Estimates, from a fitted model

# ML-estimated elastic constant C13 [GPa]; ML-estimated melting point [K]
Be2ZrO4 is 110 2188
Cd2SeO is 61 1393
Cr3.11Sn0.89 is 48 1575
Ag0.98Pt0.02 is 90 1243
Pd3Bi2S3 is 65 1031
strontium orthogermanate is 57 2056
AlTlS2 is 19 1148
As2B5F21 is 7.4 295
Lu3Ga is 39 1574
Ta2Zr is 110 2382
silver metaborate is 67 1048
Sn2In is 32 444
AlVO4 is 90 1476
CdGe2 is 40 633
Li6YAsP2O12 is 50 1370
SrH2O2 is 10 1016
Sm3MnSi6Ir6Pt3 is 120 1866
Ho0.04Lu0.96PO4 is 110 1950
Sn2Ce [P63/mmc, #194] is 41 1496
Ru0.75Ir0.25 is 190 2515
Al0.49Sc0.51N is 120 2410
BiCr is 43 1151
Ho6Be2Si4O19 is 100 2108